Properties predicted by machine learning for materials that may not exist.

We ran ML-r²SCAN+rVV10 with HSE06 band edges on a tetragonal ZnSnAs₂(101)/CaF2-type UN₂(110) junction and found that its VBO (ZnSnAs₂ relative to UN₂) is 0.90 eV.

When MgTiN2 in C2/m is calculated with ML-r²SCANh (remark: without LO-TO splitting), the highest optical phonon frequency at Γ is 719 1/cm.

When the (001) surface of Eu5AuTe4 in I4/m is calculated with ML-RPBE, the H adsorption energy (RPBE) is -0.12 eV.

When tetragonal TaSnNiO₆ in P4₂nm, no. 102 is calculated with ML-HSE06, the estimated Eg is 1.66 eV.